## Pt3Au on amorphous HfSiO4
ML-r²SCAN results
remark: a learned potential made the glass; this method failed a lab check
WF_eff: 5.40 eV

## a-HfO2 covered by crystalline CuTa, interfacial oxygen 4.5 nm⁻²
ML-r²SCAN results
remark: a learned potential made the glass; this method failed a lab check
WF_eff: 4.18 eV

## a-Al2O3 covered by Mo3Sc, interfacial oxygen 2 nm⁻²
ML-r²SCAN results
remark: a learned potential made the glass; this method failed a lab check
WF_eff: 3.69 eV

## a-HfO2 covered by Hf3Al, interfacial oxygen 7 nm⁻²
ML-r²SCAN results
remark: a learned potential made the glass; this method failed a lab check
WF_eff: 3.52 eV

## a-HfO2 covered by crystalline VC
ML-r²SCAN results
remark: a learned potential made the glass; this method failed a lab check
WF_eff: 4.51 eV

## a-HfO2 covered by Al3Hf, interfacial oxygen 4.5 nm⁻²
ML-r²SCAN results
remark: a learned potential made the glass; this method failed a lab check
WF_eff: 3.55 eV

## a-HfO2 covered by SnZr, interfacial oxygen 2 nm⁻²
ML-r²SCAN results
remark: a learned potential made the glass; this method failed a lab check
WF_eff: 3.81 eV

## FeY on amorphous HfO2
ML-r²SCAN results
remark: a learned potential made the glass; this method failed a lab check
WF_eff: 3.27 eV

## W3Os on amorphous HfO2
ML-r²SCAN results
remark: a learned potential made the glass; this method failed a lab check
WF_eff: 3.97 eV

## crystalline Pt3Al on amorphous ZrO2
ML-r²SCAN results
remark: a learned potential made the glass; this method failed a lab check
WF_eff: 4.84 eV

## a-ZrO2 covered by AgPt, interfacial oxygen 7 nm⁻²
ML-r²SCAN results
remark: a learned potential made the glass; this method failed a lab check
WF_eff: 6.04 eV

## a-ZrO2 covered by crystalline ZnPt
ML-r²SCAN results
remark: a learned potential made the glass; this method failed a lab check
WF_eff: 4.49 eV

## a-HfO2 covered by OsIn
ML-r²SCAN results
remark: a learned potential made the glass; this method failed a lab check
WF_eff: 3.98 eV

## a-Al2O3 covered by Ti3Lu
ML-r²SCAN results
remark: a learned potential made the glass; this method failed a lab check
WF_eff: 3.49 eV

## a-HfSiO4 covered by crystalline W3HfN4
ML-r²SCAN results
remark: a learned potential made the glass; this method failed a lab check
WF_eff: 4.80 eV

## a-HfO2 covered by Cu3Si
ML-r²SCAN results
remark: a learned potential made the glass; this method failed a lab check
WF_eff: 4.07 eV

## largely disordered Hf3La on amorphous ZrO2
ML-r²SCAN results
remark: a learned potential made the glass; this method failed a lab check
WF_eff: 3.53 eV

## ZrRh on amorphous ZrO2 with 2 O/nm² between them
ML-r²SCAN results
remark: a learned potential made the glass; this method failed a lab check
WF_eff: 3.74 eV

## a-HfO2 covered by crystalline WZr, interfacial oxygen 2 nm⁻²
ML-r²SCAN results
remark: a learned potential made the glass; this method failed a lab check
WF_eff: 3.69 eV

## a-SiO2 covered by Ni3Si
ML-r²SCAN results
remark: a learned potential made the glass; this method failed a lab check
WF_eff: 4.39 eV

## a-Al2O3 covered by largely disordered LaW
ML-r²SCAN results
remark: a learned potential made the glass; this method failed a lab check
WF_eff: 3.20 eV

## a-Al2O3 covered by NiZr, interfacial oxygen 7 nm⁻²
ML-r²SCAN results
remark: a learned potential made the glass; this method failed a lab check
WF_eff: 3.85 eV

## Mo3Tl on amorphous HfO2
ML-r²SCAN results
remark: a learned potential made the glass; this method failed a lab check
WF_eff: 3.96 eV

## a-ZrO2 covered by PdY
ML-r²SCAN results
remark: a learned potential made the glass; this method failed a lab check
WF_eff: 3.59 eV